Machine-learning estimates for known or invented materials (not first-principles results).

Formula & Space group & Theory & Elastic constant (C11) [GPa] \\
\hline
tetragonal Cu$_6$Nd$_6$Sb$_{10}$Sr & No. 123 & ML-r2SCAN+rVV10 & 129 \\
tetragonal Mg$_2$Ni & No. 111 & ML-r²SCAN & 109 \\
Y3ScZn3Ge9Bi6 & P-62m & ML-r²SCAN & 105 \\
Al3Cu4BAs4O4 & I4mm, no. 107 & ML-r²SCAN & 189 \\